Compound  Space group  Case  Method  Remark  Result
K6NbAlO7  P-4, No. 81  (103) slab  an ML model of the study of adsorption in HSE06 (starting from r2SCAN's structures)  -  E_ads of COOH (HSE06) -0.98 eV
Sr4Zr7Pb7O32  I4/mmm, No. 139  (111) slab, from the bulk band edges  ML-HSE06  -  ionization energy 7.04 eV
kesterite Ag2ZnSiS4  -  -  ML-GW (G0W0@r2SCAN)  -  predicted band-gap energy 3.01 eV
MAX-phase Ti2AlN(0001)/orthorhombic BaSi2O5(100)  -  -  ML-r2SCAN+rVV10  this method failed a lab check  work of separation (WoS) 0.31 J/m2
Fe4Pt5Zn  Immm, No. 71  (001) slab  ML-r²SCAN  -  surface energy per unit area 1.91 J/m2
FeBiBCO6  P2_1/m, No. 11  -  ML-r2SCAN+rVV10  -  ΔHf -1.71 eV atom⁻¹
Te2BaPb3  P6/mmm  -  ML-r²SCAN  -  ΔHf -0.76 eV atom⁻¹
In0.1875Ga0.8125N/AlN on GaN(10−10)  -  -  ML-HSE06 with spin–orbit coupling  this method failed a lab check  conduction band offset (AlN relative to In0.1875Ga0.8125N) 1.62 eV
K2Ce2CoO6  C2/m  -  ML-r2SCAN+U and HSE06  -  εs 14.6
zircon-type CaCrO4(101) with a trigonal Ta2C(0001) overlayer  -  -  ML-r2SCAN+rVV10 with HSE06 band edges  this method failed a lab check  φBn 0.17 eV
a-Zr0.9Ti0.1O2/monolayer WS2  -  -  ML-r2SCAN with hybrid band edges  a learned potential made the glass; this method failed a lab check  conduction-band offset ΔEc (Zr0.9Ti0.1O2 minus WS2) 1.21 eV
Ni  Im-3m, No. 229  dilute Cu impurity  ML-r²SCAN  -  solution energy relative to the elemental solute 0.21 eV
monolayer GaS in contact with Sn(101)  -  -  ML-r2SCAN+rVV10 with HSE06 band edges  this method failed a lab check  φBn 0.62 eV
Ba2Co2GeO6  R-3c  -  ML-r²SCAN  -  hole effective mass 5.6 m0
Ti  Im-3m  dilute Si solute  ML-r²SCAN  -  solution energy relative to the elemental solute -1.43 eV
CaZnV2O6  P-1, No. 2  -  ML-HSE06  -  predicted band-gap energy 2.63 eV